Estimates for ideal, clean interfaces

According to ML-estimated r2SCAN+rVV10, the hexagonal YSi2 (10-11)/TmOI (001) interface (remark: this method failed a lab check: work of separation) has a work of separation of 0.34 J/m².

At the ML-estimated r2SCAN+rVV10 level, Sr(001) on TiO2-ended BaTiO3(001) (cubic perovskite structure) (remark: this method failed a lab check: a work of adhesion's change between two substrates) shows a work of separation of 2.19 J/m².

According to ML-estimated r2SCAN+rVV10, the Ta2B (001)/cubic CuI (110) interface (remark: this method failed a lab check: work of separation) has a work of separation of 1.75 J/m².

At the ML-estimated r2SCAN+rVV10 level, the Ti3SiC2 (0001)/Bi2Te3 (0001) interface (remark: this method failed a lab check: work of separation) shows a work of separation of 2.56 J/m².